Output of a DFT surrogate (not first-principles results)

## AlP/AlP$_{0.5}$As$_{0.5}$ grown on AlAs$_{0.3125}$P$_{0.6875}$(001)
ML-HSE06+SOC results
remark: this method failed a lab check
conduction-band offset (second layer minus the first layer): 0.17 eV

## Hf$_4$RuAl$_3$ (Im$\bar{3}$m, No. 229)
ML-r2SCAN results
compression modulus: 137 GPa

## MgTaNbO$_6$ (P3, No. 143)
ML-r2SCAN results
optical dielectric constant calculated with r2SCAN: 4.59

## Mg$_2$VO$_4$Br (Pbcm, No. 57), point defect Br$_{Mg}$, in the growth that favours it most
ML-r²SCAN with HSE06 band edges results
remark: further charges may be stable
formation energy ΔE$_f$ with the Fermi level at the center of the bandgap: 3.29 eV